ML-r2SCAN+rVV10 gives hafnium selenide (HfSe5) [Cmcm] an elastic constant C12 of 2 GPa.
ML-r2SCAN+rVV10 and r2SCAN gives In2Ag2Te3S [C2] an elastic constant C12 of 40 GPa.